orthorhombic ordered AgGe₀.₅Si₀.₅S₂ (Pmn2₁) by ML-r2SCAN => electron band mass 0.65 mₑ
triclinic ordered Sb₂Se₀.₇₅S₂.₂₅ (P-1) by ML-r2SCAN+rVV10, without spin-orbit coupling, over all directions => electron band mass 0.51 mₑ
tetragonal Fr₂K₂HgBi₃Pt (I4/mcm) by ML-r2SCAN => electron band mass 0.61 mₑ
tetragonal FeBeAsO₄ (I-4) by ML-r2SCAN => electron band mass 8.8 mₑ
CdInAlTe4 (I-4) by ML-r2SCAN+rVV10 => electron band mass 0.30 mₑ
orthorhombic potassium pentafluoroaluminate (K₂AlF₅) (Pmn2₁) by ML-r2SCAN => electron band mass 0.57 mₑ
rhombohedral AcGaF₆ (R-3m) by ML-r2SCAN => electron band mass 0.52 mₑ
CsUO3Br (P21/m) by ML-r2SCAN+rVV10 => electron band mass 26.5 mₑ
Ba3Sr3Au4Al4O10 (R3) by ML-r2SCAN => electron band mass 0.73 mₑ
monoclinic Sr₂YCr₃F₁₅ (C2/m) by ML-r2SCAN+U => electron band mass 7.7 mₑ
NaLiY2S4 (P1) by ML-r2SCAN => electron band mass 0.59 mₑ
PtTe2S6 (C2/m) by ML-r2SCAN+rVV10, over all directions => electron band mass 0.53 mₑ
Ba3TiBiP3O12 (P312) by ML-r2SCAN => electron band mass 4.2 mₑ
cubic MnAs₂H₈PdCl₂F₆ (Fm-3m) by ML-r2SCAN+rVV10 => electron band mass 1.37 mₑ
orthorhombic ordered Sr₀.₅Ca₁.₅YCoO₅ (C222) by ML-r2SCAN+U => electron band mass 6.8 mₑ
hexagonal Rb₄Mn₂AsRhSe₅ (P-6c2) by ML-r2SCAN+rVV10 => electron band mass 1.95 mₑ